Approximate values from a learned model for real and hypothetical materials

With ML-r2SCAN shifted to the HSE06 gap + spin-orbit coupling, we obtain for Bi2(SeO4)3 (R-3c) a real part of the complex refractive index at 589 nm of 1.9.